Estimates, from a fitted model

# ML-estimated bandgap [electronvolts]; ML-estimated shear modulus [GPa]
O4Se4TiYb4 0.88 36.5
Se4SiZn2 2.96 25.2
NbO7RbS2 3.77 17.6
BaMgSF 2.93 31.0
Sb1.8Fe0.2O3 2.37 24.2
CaNi3O12Ti4 2.25 105
AgScS2 2.07 26.6
Ba8S2SbSe8Tl 2.01 19.5